Values estimated by a neural network for real and hypothetical materials (not simulated directly).

| formula | space group | system | method | result |
|---|---|---|---|---|
| Ca$_2$SeO | R$\bar{3}$m | temperature: 300 | ML-r²SCAN | isotope-pure κ$_{ph}$ at room temperature, averaged over directions (BTE, r2SCAN) 7 W/mK |
| Cd$_2$Ge$_7$O$_{16}$ | P$\bar{4}$b2 | temperature: 300 | ML-r2SCAN+D4 | isotope-pure κ$_{ph}$ at room temperature, averaged over directions (BTE, r2SCAN) 2.8 W/mK |
| FrGaHP$_3$O$_{10}$ | C2 | calculated at 300 K | ML-r²SCAN | isotopically pure κ$_{ph}$ 1.6 W/mK |
| manganese ferrite | Fd$\bar{3}$m | calculated at 300 K | ML-r2SCAN+U | isotopically pure κ$_{ph}$ 16 W/mK |
| KSr$_5$S$_7$ | P2$_1$/m | - | ML-r2SCAN+rVV10 | isotope-pure κ$_{ph}$ at room temperature, averaged over directions (BTE, r2SCAN) 1.9 W/mK |
| Al$_2$Ge$_2$O$_7$ | C2/c | - | ML-r²SCAN | isotope-pure κ$_{ph}$ at room temperature, averaged over directions (BTE, r2SCAN) 12 W/mK |
| Hf$_2$TiN$_4$ | Cmcm | - | ML-r²SCAN | isotope-pure κ$_{ph}$ at room temperature, averaged over directions (BTE, r2SCAN) 9 W/mK |
| SrCaCuO$_3$ | Imm2 | - | ML-r²SCAN | isotope-pure κ$_{ph}$ at room temperature, averaged over directions (BTE, r2SCAN) 7 W/mK |
| Ca$_2$GaAsO$_6$ | P2$_1$/m | - | ML-r²SCAN | isotope-pure κ$_{ph}$ at room temperature, averaged over directions (BTE, r2SCAN) 5 W/mK |
| C$_{17}$H$_{16}$ClNO | C2/c | - | ML-r²SCAN | isotope-pure κ$_{ph}$ at room temperature, averaged over directions (BTE, r2SCAN) 1.4 W/mK |
| Ti$_6$Mn$_2$V$_4$O$_{21}$ | P2$_1$2$_1$2$_1$ | calculated at 300 K | ML-r²SCAN | isotopically pure κ$_{ph}$ 4 W/mK |
| PbCrIO$_6$ | P312 | calculated at 300 K | ML-r2SCAN+U | isotopically pure κ$_{ph}$ 4 W/mK |
| germanium carbide | F$\bar{4}$3m | - | ML-r2SCAN+rVV10 | isotope-pure κ$_{ph}$ at room temperature, averaged over directions (BTE, r2SCAN) 323 W/mK |
| ZrGe$_7$Si$_{16}$S$_{48}$ | C2 | - | ML-r²SCAN | isotope-pure κ$_{ph}$ at room temperature, averaged over directions (BTE, r2SCAN) 2.6 W/mK |
| CeScZnCd3S7 | P1 | - | ML-r²SCAN | isotope-pure κ$_{ph}$ at room temperature, averaged over directions (BTE, r2SCAN) 1.7 W/mK |
| AgB$_2$S$_4$O$_{16}$ | P$\bar{1}$ | calculated at 300 K | ML-r²SCAN | isotopically pure κ$_{ph}$ 1.5 W/mK |
| LiAl$_4$In$_2$AgHg$_2$Te$_{12}$ | P2$_1$/c | temperature: 300 | ML-r2SCAN+rVV10 | isotope-pure κ$_{ph}$ at room temperature, averaged over directions (BTE, r2SCAN) 0.6 W/mK |
| ordered Rb$_2$Mg$_{0.875}$Zn$_{0.125}$SnTe$_4$ | I$\bar{4}$2m | - | ML-r2SCAN+rVV10 | isotope-pure κ$_{ph}$ at room temperature, averaged over directions (BTE, r2SCAN) 0.4 W/mK |
| SrLu$_2$Hf$_5$Al$_2$S$_{17}$ | P$\bar{6}$2m | calculated at 300 K | ML-r2SCAN+rVV10 | isotopically pure κ$_{ph}$ 1.8 W/mK |
| CaV$_4$O$_{11}$ | P6$_3$22 | calculated at 300 K | ML-r²SCAN | isotopically pure κ$_{ph}$ 1.3 W/mK |
| FrCr$_5$S$_8$ | C2/m | - | ML-r²SCAN | isotope-pure κ$_{ph}$ at room temperature, averaged over directions (BTE, r2SCAN) 6 W/mK |
| Ta$_2$Pd$_3$Se$_8$ | Pbam | - | ML-r2SCAN+rVV10 | isotope-pure κ$_{ph}$ at room temperature, averaged over directions (BTE, r2SCAN) 8 W/mK |
| sodium yttrium fluoride | P3 | temperature: 300 | ML-r²SCAN | isotope-pure κ$_{ph}$ at room temperature, averaged over directions (BTE, r2SCAN) 2.2 W/mK |
| AuVO$_4$ | I4$_1$/amd | - | ML-r²SCAN | isotope-pure κ$_{ph}$ at room temperature, averaged over directions (BTE, r2SCAN) 6 W/mK |